Approximate values from a learned model (not simulated directly).

Crystal & Functional & Schottky barrier height for electrons [eV] \\
\hline
CoAl(110) on YF3(010) (β-YF3 structure) & ML-r2SCAN+rVV10 with HSE06 band edges & 3.68 \\
ZrSiO4(100) covered by Li(110) & ML-r2SCAN+rVV10 with HSE06 band edges & 1.06 \\
YVO4(100) covered by Al(001) & ML-r2SCAN+rVV10 with HSE06 band edges & 0.25 \\
YOF(0001) covered by Tl(0001) & ML-r2SCAN+rVV10 with HSE06 band edges & 2.44 \\
Ca-terminated CaTiO3(010) covered by Al3Sc(111) & ML-r2SCAN+rVV10 with HSE06 band edges & 0.30 \\
Al(111) on Y2O3(110) (bixbyite structure) & ML-r2SCAN+rVV10 with HSE06 band edges & 1.51 \\
polar orthorhombic hafnia-type ZrO2(210) covered by Rh(001) & ML-r2SCAN+rVV10 with HSE06 band edges & 2.47 \\
α-cristobalite-type SiO2(101) covered by Ag(001) & ML-r2SCAN+rVV10 with HSE06 band edges & 3.43 \\
LaOBr(001) covered by Zn(0001) & ML-r2SCAN+rVV10 with HSE06 band edges & 1.53 \\
BaWO4(001) covered by Ba(110) & ML-r2SCAN+rVV10 with HSE06 band edges & 0.72 \\
Co(0001) on CaWO4(001) (scheelite structure) & ML-r2SCAN+rVV10 with HSE06 band edges & 1.36 \\
BaO-terminated BaTiO3(001) covered by Cd(0001) & ML-r2SCAN+rVV10 with HSE06 band edges & 1.35 \\
Sr-terminated SrSnO3(010) covered by Nb(110) & ML-r2SCAN+rVV10 with HSE06 band edges & -0.23 \\
Fe(110) on LaOCl(001) (matlockite structure) & ML-r2SCAN+rVV10 with HSE06 band edges & 1.55 \\
CoAl(110) on BaSO4(001) (baryte structure) & ML-r2SCAN+rVV10 with HSE06 band edges & 3.95 \\
ThO2(110) covered by Re(0001) & ML-r2SCAN+rVV10 with HSE06 band edges & 2.77 \\